Cu(001) in contact with SrMoO₄(112) (scheelite type) by ML-r²SCAN+rVV10 (remark: this method failed a lab check) -> equilibrium contact angle 128 °
La(111) in contact with ZrO₂(1̄11) (baddeleyite structure) by ML-r²SCAN+rVV10 (remark: this method failed a lab check) -> equilibrium contact angle 24 °
Al(001) in contact with TaB(101) (CrB type) by ML-r²SCAN+rVV10 (remark: this method failed a lab check) -> equilibrium contact angle 0 °
W(110) in contact with Na₂O(111) (antifluorite type) by ML-r²SCAN+rVV10 (remark: this method failed a lab check) -> equilibrium contact angle 147 °